## amorphous WO3-GeO2-ZnO-Al2O3 (35.4 mol% GeO2, 27.3 mol% ZnO and 1 mol% Al2O3, balance WO3)
ML-r2SCAN with HSE06's shift results
remark: a learned potential made the glass; this method failed a lab check
estimated E_Tauc: 4.35 eV

## amorphous Ta2O5-SiO2-La2O3 (35.1 mol% Ta2O5 and 14.2 mol% La2O3, balance SiO2)
ML-r2SCAN with HSE06's shift results
remark: a learned potential made the glass; this method failed a lab check
estimated E_Tauc: 5.07 eV